Estimates, from a fitted model

For each compound: ML-estimated E_g [eV]; ML-estimated Debye temperature Θ_D [K]; ML-estimated thermal conductivity [W/(m K)]; ML-estimated melting temperature T_m [kelvin]
BaZr0.54Bi0.0001O3.4599 = 4.04, 389, 2.36, 1924
YZnSeO = 2.79, 285, 2.87, 1699
KCe2CuSe4 = 1.56, 202, 1.21, 1499
RbTb9Cd4Se20Pd = 1.48, 206, 1.08, 1493
RbCs3Tb2Te5 = 1.90, 129, 0.53, 1283
Ba0.03Sr0.97Cr2O4 = 2.72, 480, 4.08, 2237
EuS0.5Se0.5 = 1.85, 242, 2.62, 2086
SrInCuTe3 (Cmcm) = 1.12, 171, 0.86, 1119
Pb0.4La3.6Se3O4 = 1.55, 266, 1.78, 1725
CsInSn2Te6 = 1.10, 131, 0.438, 839
ZnHg2.82Sr0.18Se2Cl4 = 2.35, 143, 0.381, 742
KBaAsS4 (Pnma) = 2.90, 199, 1.10, 1020
In0.9Bi0.1S2 = 1.95, 229, 1.25, 1092
InV4Se8 = 0.18, 264, 1.86, 1390
Ca2InI7 = 3.07, 121, 0.52, 737
Pr4Te3O4 = 1.62, 247, 2.96, 1879